NH5FeP3O10 [C2/c, No. 15] was studied in ML-hybrid DFT (HSE06), where its electronic permittivity equals 2.67.